The ML-estimated lattice parameter c shown by Ce8.98Pr0.02Sb16Cl3 (space group P63/m) is 11.87 Å.

The ML-estimated band gap shown by B6BaSi is 2.38 electron volts.

The ML-estimated enthalpy of formation shown by K2TaI6 (space group Fm-3m) is -1.13 eV/atom.

The ML-estimated lattice constant a shown by As6Rb7Se13 (#146) is 10.36 angstroms.

The ML-estimated enthalpy of formation shown by Fe3O7P2 is -2.03 eV/atom.

The ML-estimated melting temperature shown by Al4Dy is 1600 K.

The ML-estimated band gap shown by Li2Ca2W3O12 is 4.24 electron volts.

The ML-estimated thermal conductivity shown by FeGeV is 4.86 W/mK.

The ML-estimated electron affinity χ shown by S0.89Te0.11 is 3.75 eV.

The ML-estimated elastic constant c12 shown by W0.5Co0.5C1.007 is 258 gigapascals.

The ML-estimated band gap shown by AuBi2CrO6 is 3.05 electron volts.

The ML-estimated highest optical phonon frequency shown by Ce2GeTe7Ti is 248 cm⁻¹.

The ML-estimated shear modulus shown by Al3LuS6 is 38 GPa.

The ML-estimated enthalpy of formation shown by Ba4Te3Br2O18 is -1.66 eV/atom.

The ML-estimated bulk modulus shown by CoAlTi is 89 GPa.

The ML-estimated shear modulus shown by Fe2NbO8Ta is 80 GPa.